Values estimated by a neural network for real and hypothetical materials (not first-principles results):

According to an ML model of the study of adsorption in HSE06 (starting from r2SCAN's structures), the (10-11) surface of TiGa2MgO6 (space group P-3m1, No. 164) has an adsorption energy E_ads of H at the HSE06 level of 0.1 eV.
According to ML-hybrid DFT (HSE06), ordered K0.5Li0.5GdSi2N4 (space group Pca21, No. 29) has a predicted energy band gap of 4.1 eV.
According to ML-DFT (r2SCAN), Ga2MnY6 (space group P-62m, No. 189) has a predicted energy band gap of 0.0 eV.
According to ML-DFT (r2SCAN), AgCo3Pd2Se8 (space group R3m) has a predicted energy band gap of 0.0 eV.
According to ML-r2SCAN+U, CrInMgO4 (space group P4122, No. 91) has a bulk modulus of 171 GPa.
At the ML-DFT (r2SCAN) level, CdSr4O5 (space group P-4m2) (temperature: 300) shows a Tr(κL)/3 of the isotopically pure material at 300 K (BTE, r2SCAN functional) of 7 W m-1 K-1.
At the ML-r2SCAN+rVV10 with HSE06 band edges level, a Nb3Pt(111) contact on Al4C3(0001) (remark: this method failed a lab check) shows a Schottky barrier Φn of 0.7 eV.
According to ML-HSE06 with spin–orbit coupling, the ZnxCd1−xSe (x = 0.5625)/Zn0.4375Cd0.5Mg0.0625Se heterojunction, strained to InP (001) (remark: this method failed a lab check) has a hole barrier from Zn0.5625Cd0.4375Se into Zn0.4375Cd0.5Mg0.0625Se of 0.1 eV.
According to ML-DFT (r2SCAN), the (001) surface of In2HgNa2S5 (space group P4/mmm, No. 123) has a surface energy γ of 0.3 J/m².
At the ML-DFT (r2SCAN) level, Rh2ZnAl10Y4Tb (space group Cmcm, No. 63) shows a formation enthalpy of -0.7 eV per atom.
At the ML-r2SCAN+rVV10 with HSE06 band edges level, Zr(0001) on tetragonal zirconia-structured ZrO2(101) shows a Schottky barrier Φn of 1.1 eV.
At the ML-r2SCAN+rVV10 level, a film of ZrIr3(111) on hexagonal BN(0001) (remark: this method failed a lab check) shows an interface separation energy of 0.7 J/m².
At the ML-DFT (r2SCAN) level, ordered Sr0.5Ca0.5YAgTe3 (space group P-1, No. 2) shows a formation enthalpy of -1.4 eV per atom.
According to ML-r2SCAN+rVV10, Mn2CuPuCl6 (space group Fm-3m) has a predicted energy band gap of 0.8 eV.
At the ML-r2SCAN+U and HSE06 level, Pd2FeCaO6 (space group C2/c, No. 15) shows an electronic dielectric constant of 7.9.
At the ML-r2SCAN and r2SCAN+rVV10 level, InAlCa2TeSe3S (space group R3m, No. 160) shows a static εr of 10.
At the ML-RPBE level, the (122) surface of Al4V3Ti3 (space group Amm2, No. 38) shows a *CO adsorption energy ΔE from RPBE of -2.4 eV.
According to ML-DFT (r2SCAN), the (102) surface of LaScIr2 (space group P4/mmm) has a WF of 3.2 eV.
According to ML-DFT (r2SCAN), IrRhZr4 (space group I422, No. 97) has a bulk modulus of 143 GPa.
According to ML-DFT (PBEsol), Ti2Hf3Y3Ra2Sb5 (space group Pm-3m, No. 221) has a predicted energy band gap of 0.0 eV.
According to ML-DFT (r2SCAN), Sc2CRh9 (space group P4/mmm, No. 123) has a bulk modulus of 231 GPa.
According to ML-DFT (r2SCAN), the (001) surface of CaPbLa2Ga2O8 (space group P2/m) has a surface energy γ of 0.8 J/m².
At the ML-HSE06 with spin–orbit coupling level, the InxGa1−xAs (x = 0.8125)/InxAl1−xAs (x = 0.1875) heterojunction, strained to In0.75Al0.25As (001) (remark: this method failed a lab check) shows an electron barrier from In0.8125Ga0.1875As into In0.1875Al0.8125As of 0.9 eV.
According to ML-r2SCAN+rVV10, the (11-20) surface of Ti2TeS3 (space group P-3m1) has a WF of 5.5 eV.